Q: What does ML-r2SCAN+U give for V21WO38 [P1]?
A: The G is 91 GPa.